Estimates, from a fitted model

Columns: ML-estimated band gap [eV]; ML-estimated volume per atom [Å³]; ML-estimated shear modulus [gigapascals]; ML-estimated energy of formation [eV atom⁻¹]
Ca(EuO2)2 is 3.6, 14.56, 59, -3.38
Br2Cl10Cr2Cs2Pd is 1.4, 28.0, 7.4, -1.35
SrLi4(BiO3)2 is 3.3, 13.63, 30, -1.96
Ca2CeTe4 is 1.3, 33.5, 19, -1.65
Ba2La2Ag4S7 is 2.3, 24.5, 23, -1.54
Ba2Zn0.2Ga0.06B1.94S5.2 is 3.4, 23.8, 17, -1.44
MgZn2Te3 is 2.6, 29.7, 18, -0.75
K0.75Li2.25SBr is 4.6, 22.0, 17, -1.64